| compound | method | remark | electron barrier [eV] |
|---|---|---|---|
| rhombohedral antimony(01-15)/monoclinic yttrium sulfide (10-1) | ML-r2SCAN+rVV10 with HSE06 band edges | this method failed a lab check | 0.9 |
| orthorhombic Nb2B3(010)/tetragonal lead tetrafluoride (001) | ML-r2SCAN+rVV10 with HSE06 band edges | this method failed a lab check | -0.1 |
| trigonal silicon ditelluride (0001)/rhombohedral MgPdF6(01-12) | ML-r2SCAN+rVV10 with HSE06 band edges | this method failed a lab check | 0.7 |
| bct indium(110)/tetragonal CuBSe2(101) | ML-r2SCAN+rVV10 with HSE06 band edges | this method failed a lab check | 1.6 |